Estimates for ideal, clean interfaces

1. rhombohedral Ni3C(01-12) on top of hcp Tl(10-11): ML-predicted r2SCAN+rVV10 ideal work of separation 2.38 J m⁻²